All values below are estimates from a machine-learned model of what the named method would give, not calculations or measurements. Some random noise has been added.

For a system consisting of a single Zr interstitial immediately neighbouring an extra Au atom between lattice sites in InGaZnO4 (P2/m), the ML-predicted HSE06 neutral binding energy (referenced to the two isolated neutral defects, positive if pairing is favoured) is 1.89 eV.
The pair dissociation energy (energy needed to split the neutral pair into isolated neutral defects) obtained with ML-predicted HSE06 for an extra Cl atom between lattice sites immediately neighbouring Hf at a site normally held by Zr in ZrO2 is 0.6 eV.
With ML-predicted HSE06, the association energy (energy released on pairing, with all species neutral) for a pair of adjacent defects in BeO comprising substitutional Cu on the Be site and the Ta_Be substitutional defect is 7.2 eV.
ML-predicted HSE06 predicts the binding energy (drop in energy from two distant neutral defects to one neutral pair) for one Zn atom in an interstitial position in the first coordination shell of the vanadium-on-N substitution in orthorhombic Si2N2O to be 0.9 eV.
